The following values are all machine-learning estimates of the named functional's results, rather than calculations or measurements. Some random noise has been added.

The short answer is that the ML-predicted HSE06 binding energy Eb for neutral pair from neutral constituents (positive if bound) for a Sn vacancy adjacent to a substitutional Y impurity at the Sn site in α-stannous oxide (P4/nmm) is about 0.3 eV.
The value we adopt for the ML-predicted HSE06 binding energy (positive if they attract) (between neutral defects) of Pd on Mg's site next to interstitial C in MgO (Fm-3m) is 5.5 eV.
In the ML-predicted HSE06 description of the Nb interstitial paired with the Mn interstitial (Nbᵢ–Mnᵢ) in cubic scandium sesquioxide (Ia-3), the complex binding energy (energy released on pairing) for neutral pair from neutral constituents is 0.4 eV.
With exchange and correlation described by ML-predicted HSE06, the binding energy (positive if they attract) (between neutral defects) for a complex of a F dopant on an O site and an interstitial Zr atom in alpha-Al2O3 is -0.8 eV.
Our ML-predicted HSE06 estimate of the complex binding energy (isolated defects minus complex) for neutral defects for a substitutional tellurium impurity at the oxygen site neighboring a substitutional arsenic impurity at the oxygen site in cubic yttrium oxide is about 0.5 eV.
In the ML-predicted HSE06 description of La_{Ga}–La_{Ga} in zinc-blende GaSb (F4̄3m, No. 216), the binding energy for neutral pair from neutral constituents (energy cost of separating the pair) is about 1.3 eV.
For the E_b (neutral pair from neutral constituents, energy cost of separating the pair) for Na on Si's site next to interstitial Co in 3C-SiC (F-43m), the ML-predicted HSE06 value is 2.7 eV.
